Surrogate-model predictions

Q: What does ML-estimated r2SCAN+rVV10 give for Zr5Al3C(10-11) (P63/mcm) grown on Hf5Ge3(10-11) (P63/mcm)?
A: The work of separation per unit area is 3.92 J/m².

Task: estimate the ML-estimated r2SCAN+rVV10 result for Ir3Ge7(110) (Im-3m) grown on YZn(110) (Pm-3m).
Answer: work of separation per unit area 2.93 J/m²

Q: What does ML-estimated r2SCAN+rVV10 give for Cu2ZnSnS4(001) (I-4) grown on Rh2O3(100) (Pbcn)?
A: The work of separation per unit area is 2.02 J/m².

Q: What does ML-estimated r2SCAN+rVV10 give for Zr(10-11) (P63/mmc) grown on Cu(111) (Fm-3m)?
A: The work of separation per unit area is 3.55 J/m².